Output of a DFT surrogate (not first-principles results):

Q: What does ML-r²SCAN with HSE06's shift give for amorphous W66Mg21Ba9Al4 oxynitride with 20% N (remark: a learned potential made the glass; this method failed a lab check)?
A: The estimated Tauc gap is 3.65 eV.